ML-DFT-r2SCAN predicts that the (11-22) face of hexagonal CaAu3Ga2 (space group P63/mmc) has a work function of 3.97 eV. ML-DFT-r2SCAN predicts that Ca5Mg2Al6InPd (space group I-4m2) has a plasma frequency of 3.31 eV. ML-DFT-r2SCAN gives tetragonal TiTa4Mn5 (space group P4/mmm) a plasma frequency of 4.38 eV. ML-r2SCAN+U+rVV10 predicts that rhombohedral NbSi23O48 (space group R-3) has a hole mass of 24.9 m_e. ML-r2SCAN with HSE06 band edges gives the YPb3/Si(001) contact (remark: this method failed a lab check) an electron barrier of 0.16 eV. ML-r2SCAN+rVV10 gives amorphous 49.3P2O5·29.9ZnO·20.9GeO2 (remark: a learned potential made the glass) a formation energy of -2.18 eV/atom. an ML model of a dielectric-dependent hybrid with spin–orbit coupling predicts that AgNbO3/KTaO3 on KNbO3(001) (remark: this method failed a lab check) has an electron barrier from the first layer into the second of 0.65 eV. ML-DFT-r2SCAN predicts that orthorhombic Cu2RuGa (space group Pmmm) has a formation energy of -0.08 eV/atom.